According to ML-r²SCAN, a neutral Pb vacancy in Zr6Pb4C3 [R-3m] (Pb-rich) has a defect formation energy of 0.92 eV.
According to ML-r2SCAN+U, V3BaO8 [P-1] (at 300 K) has an isotopically pure lattice thermal conductivity of 1.96 W/m·K.